Estimates for ideal, clean interfaces

Task: estimate the surrogate r2SCAN+rVV10 result for NbB2(11-20) on top of BaPd(010).
Answer: work of separation 1.73 J/m²

Task: estimate the surrogate r2SCAN+rVV10 result for MgS(100) on top of CrN(100).
Answer: work of separation 0.58 J/m²